Estimates, from a fitted model

Columns: ML-estimated θ_D [kelvin]; ML-estimated total thermal conductivity [W/(cm K)]; ML-estimated melting temperature [kelvin]; ML-estimated bulk modulus [gigapascals]; ML-estimated ΔH_f [eV/at.]
K3GdB2O6: 355, 0.018, 1452, 60, -2.75
Mn₁₀Ru₂Y: 372, 0.038, 1524, 120, -0.11
GeSb₄Se₇: 202, 0.0073, 858, 43, -0.27
BaZrSe2 (P-6m2): 263, 0.020, 1927, 68, -1.78
Tb0.9Si0.1CrO3: 550, 0.036, 2518, 200, -3.19
Ge₂P: 329, 0.12, 994, 44, -0.07
TiGa2Mo2C: 410, 0.15, 1693, 170, -0.44
Br₁₄Cs₅Y₃: 132, 0.0052, 1065, 14, -2.23